{"compound": "HfPdSb6", "space_group": "P-31m, No. 162", "method": "ML-r²SCAN", "bulk modulus B0 [GPa]": 76}